Machine-learning estimates, not calculations

tetragonal Nd2O2Te (103)/rhombohedral KDyS2 (10-14) by ML-r2SCAN+rVV10 → interfacial work of separation 0.99 J/m^2
Rh (111) bonded to MoB (110) by ML-r2SCAN+rVV10 (remark: this method has passed no lab check, and failed one on pairs that react) → interfacial work of separation 4.65 J/m^2
tetragonal TaO2 (100)/cubic InAs (111)A by ML-r2SCAN+rVV10 (remark: this method failed a lab check: work of separation) → interfacial work of separation 1.19 J/m^2
cubic ZnGa2O4 (110)/cubic Xe (110) by ML-r2SCAN+rVV10 → interfacial work of separation 0.29 J/m^2
Zr(0001) on NiGe(210) (MnP structure) by ML-r2SCAN+rVV10 (remark: this method has passed no lab check, and failed one on pairs that react) → interfacial work of separation 3.43 J/m^2
L12 HfIr3 (110)/TiSi2 (021) [Cmcm] by ML-r2SCAN+rVV10 → interfacial work of separation 5.5 J/m^2
fcc Cu (100)/cubic RbCl (100) by ML-r2SCAN+rVV10 (remark: this method failed a lab check: work of separation) → interfacial work of separation 0.36 J/m^2
AgMg (110) bonded to RuO2 (110) by ML-r2SCAN+rVV10 (remark: this method has passed no lab check, and failed one on pairs that react) → interfacial work of separation 2.69 J/m^2